ML estimates for possibly hypothetical materials (not calculations):

ML-r²SCAN with hybrid band edges run on film of a-Hf0.6Y0.4O1.31N0.33 on GaAs (remark: a learned potential made the glass; this method failed a lab check) finished: electron barrier = 1.67 eV
ML-r²SCAN with HSE06 band edges run on Cs4CuAgAs2 in C2/m, As vacancy, in the growth that favours it most (remark: further charges may be stable) finished: formation energy with Fermi level in mid gap = 1.17 eV
ML-r²SCAN+U and HSE06 run on Ca4Fe3CrO10 in P21/c finished: electronic permittivity = 4.41
ML-r2SCAN run on PbGdFeTiO6 in Pc (remark: without LO-TO splitting) finished: highest zone-center phonon frequency = 722 cm⁻¹
ML-PBEsol run on Zr3Sc6Ti13Al9N13 in Pmm2 finished: formation energy = -1.39 eV per atom
ML-r²SCAN+rVV10 run on K2TiF6 in C2/c, (001) surface finished: surface energy = 0.32 J/m²
ML-r²SCAN with HSE06's shift run on amorphous Y61Nb26Al13 oxynitride with 55% N (remark: a learned potential made the glass; this method failed a lab check) finished: predicted Tauc gap = 3.15 eV
ML-r²SCAN+rVV10 run on C2/m MnPS3(001) on Fm-3m RbCl(100) (remark: this method failed a lab check) finished: work of separation = 0.20 J/m²
ML-HSE06 with spin-orbit coupling where it matters, averaged at 300 K, over all directions run on Hg3SI4 in Cc finished: mean hole mass in HSE06 = 1.61 mₑ
ML-r2SCAN run on TbCuAs in Imm2, neutral missing copper atom, Cu-rich finished: formation energy = 0.11 eV
ML-r2SCAN run on a-P49As28Sb23 (remark: a learned potential made the glass) finished: static dielectric constant = 23.4
an ML model of the study of a defect (r²SCAN, against HSE06's band edges) run on BeSnP2 in I-42d, substitutional lithium impurity at the beryllium site (remark: further charges may be stable) finished: defect's formation energy in mid-gap, under the growth that favours it = 0.85 eV
ML-r²SCAN+rVV10 with HSE06 band edges run on Lu2WO6 (001) grown on Si3As4 (10-10) [P63/m] finished: valence offset (film less substrate) = -3.97 eV
ML-r²SCAN and r²SCAN+rVV10 run on TlHgP2S6 in P21 finished: static dielectric constant = 14.3
ML-r²SCAN+rVV10 run on film of In (001) on BaTe (100) (remark: this method failed a lab check) finished: work of separation = 0.50 J/m²
ML-r2SCAN run on Sc2PtSnC in P4/mmm finished: plasma frequency = 4.52 eV
ML-HSE06 run on Mg3CdTe4 in Pmn21 finished: predicted band gap = 2.92 eV
ML-r²SCAN+U run on Cs4RbLiFe2F12 in R-3m, neutral missing rubidium atom, Rb-rich finished: formation energy = 6.02 eV
ML-r²SCAN+rVV10 run on BiAlTeBr4 in I-4 finished: shear modulus = 6.3 GPa
ML-HSE06 run on Ba3CuO4 in C2/c finished: electronic permittivity = 4.16
ML-r²SCAN+rVV10 run on K3MgBiCN2 in P3m1 finished: hole mass = 1.06 m_e
ML-r2SCAN run on (001)-oriented Pd3Ge surface in C2/m finished: surface energy = 1.48 J/m²
ML-r2SCAN run on Ni86P8Ta6 metallic glass (remark: a learned potential made the glass) finished: formation energy = -0.08 eV/atom
ML-r2SCAN run on interface between AlGa and a-Al2O3 (remark: a learned potential made the glass) finished: unrelaxed work of separation = 1.38 J/m²